## melt-quenched amorphous Sn0.08Sr0.07Ge0.59Se0.26
ML-r2SCAN+rVV10 results
remark: a learned potential made the glass
Young's modulus of elasticity: 53 GPa

## amorphous Ge79Ga12In5Sb4 oxide
ML-r2SCAN+rVV10 results
remark: a learned potential made the glass
Young's modulus of elasticity: 50 GPa

## melt-quenched amorphous Ta0.51Si0.27Te0.22O2.255
ML-r2SCAN+rVV10 results
remark: a learned potential made the glass
Young's modulus of elasticity: 72 GPa

## a-Fe0.82Ta0.12Si0.06
ML-r²SCAN results
remark: a learned potential made the glass; the modulus is about 15% above a fully relaxed glass's
Young's modulus of elasticity: 151 GPa

## melt-quenched amorphous Ca0.53Al0.28Si0.19O1.33
ML-r2SCAN+rVV10 results
remark: a learned potential made the glass
Young's modulus of elasticity: 82 GPa

## melt-quenched amorphous AlKOxNy (Al:K = 80:20, O:N = 84:16)
ML-r2SCAN+rVV10 results
remark: a learned potential made the glass
Young's modulus of elasticity: 109 GPa

## melt-quenched amorphous SiZnSrOxNy (Si:Zn:Sr = 84:9:7, O:N = 54:46)
ML-r2SCAN+rVV10 results
remark: a learned potential made the glass
Young's modulus of elasticity: 131 GPa

## melt-quenched amorphous Ba0.94Mg0.06O
ML-r2SCAN+rVV10 results
remark: a learned potential made the glass
Young's modulus of elasticity: 37 GPa